Estimated by a model fitted to DFT

{"formula": "L10 NbIr(110)/cubic Pd13Te3(100) stack", "xc": "ML-r2SCAN+rVV10", "work of separation [J/m²]": 4.3}
{"formula": "cubic NiMnSb(100)/cubic LaNi2(100) stack", "xc": "ML-r2SCAN+rVV10", "work of separation [J/m²]": 3}
{"formula": "hexagonal CuS(0001)/orthorhombic Ag3AsS4(010) stack", "xc": "ML-r2SCAN+rVV10", "remark": "this method failed a lab check: work of separation", "work of separation [J/m²]": 0.7}
{"formula": "CrB-type TaB(001)/fcc Co(111) stack", "xc": "ML-r2SCAN+rVV10", "work of separation [J/m²]": 4.3}
{"formula": "Cr(110)/V-ended V2AlC(0001) (211 MAX type) interface", "xc": "ML-r2SCAN+rVV10", "remark": "this method has passed no lab check, and failed one on pairs that react", "work of separation [J/m²]": 5.2}
{"formula": "C15 NdPt2(110)/tetragonal Nb5Se4(100) stack", "xc": "ML-r2SCAN+rVV10", "work of separation [J/m²]": 1.4}
{"formula": "cubic LuS(100)/bcc Na(100) stack", "xc": "ML-r2SCAN+rVV10", "work of separation [J/m²]": 0.4}
{"formula": "tetragonal ZrSiS(001)/tetragonal W2B(101) stack", "xc": "ML-r2SCAN+rVV10", "work of separation [J/m²]": 2.4}
{"formula": "Pnma Nb2C(100) on R-3m NaN3(11-20)", "xc": "ML-r2SCAN+rVV10", "remark": "this method failed a lab check: work of separation", "work of separation [J/m²]": 1.1}
{"formula": "hexagonal Nb4AlC3(0001)/tetragonal CuGaS2(101) stack", "xc": "ML-r2SCAN+rVV10", "remark": "this method failed a lab check: work of separation", "work of separation [J/m²]": 2.6}
{"formula": "P31c Si3N4(10-10) on Fm-3m HgF2(110)", "xc": "ML-r2SCAN+rVV10", "work of separation [J/m²]": 2.6}
{"formula": "PbFCl-type BaHCl(001)/tetragonal AgInS2(101) stack", "xc": "ML-r2SCAN+rVV10", "work of separation [J/m²]": 0.3}
{"formula": "Fe(110)/TaN(11−20) (ε-TaN structure) interface", "xc": "ML-r2SCAN+rVV10", "remark": "this method has passed no lab check, and failed one on pairs that react", "work of separation [J/m²]": 3.2}
{"formula": "tetragonal Zr3Ge(100)/cubic TmMg(100) stack", "xc": "ML-r2SCAN+rVV10", "work of separation [J/m²]": 2.8}
{"formula": "1T'-MoTe2(001)/monoclinic HfTe3(001) stack", "xc": "ML-r2SCAN+rVV10", "work of separation [J/m²]": 0.3}
{"formula": "tetragonal HfO2(101)/rhombohedral NaRhO2(0001) stack", "xc": "ML-r2SCAN+rVV10", "work of separation [J/m²]": 0.8}
{"formula": "orthorhombic AgCuS(010)/tetragonal Bi2O2Se(103) stack", "xc": "ML-r2SCAN+rVV10", "work of separation [J/m²]": 0.6}
{"formula": "cubic LuS(100)/D03 LaMg3(100) stack", "xc": "ML-r2SCAN+rVV10", "work of separation [J/m²]": 1.4}
{"formula": "rhombohedral BaSnF6(10-10)/tetragonal CaO2(001) stack", "xc": "ML-r2SCAN+rVV10", "work of separation [J/m²]": 0.4}
{"formula": "trigonal CaIr2P2(10-10)/half-Heusler NdPdBi(100) stack", "xc": "ML-r2SCAN+rVV10", "work of separation [J/m²]": 2.2}
{"formula": "orthorhombic Ag3Sn(001)/cubic ScAs(100) stack", "xc": "ML-r2SCAN+rVV10", "work of separation [J/m²]": 1}
{"formula": "cubic BaO(100)/cubic CsPbF3(100) stack", "xc": "ML-r2SCAN+rVV10", "work of separation [J/m²]": 0.4}
{"formula": "Td-WTe2(001)/tetragonal Co2B(110) stack", "xc": "ML-r2SCAN+rVV10", "work of separation [J/m²]": 1.8}
{"formula": "fcc Cu(100)/cubic PrN(100) stack", "xc": "ML-r2SCAN+rVV10", "remark": "this method failed a lab check: work of separation", "work of separation [J/m²]": 1.6}